Surrogate-model predictions

a film of LaMg2(100) on BaZrO3(100) was studied in ML-estimated r2SCAN+rVV10 (remark: this method failed a lab check: work of separation), where its work of separation equals 1.83 J m⁻². a film of LaSn3(110) on Rb2Te(110) was studied in ML-estimated r2SCAN+rVV10 (remark: this method failed a lab check: work of separation), where its work of separation equals 0.47 J m⁻².